Machine-learning estimates, not calculations

Calculations on Co2MnSi(111) [Fm-3m]/YTaO4(010) [P2/c] with estimated r2SCAN+rVV10 (remark: this method failed a lab check: work of separation) yield a work of interfacial separation of 1.4 J m-2.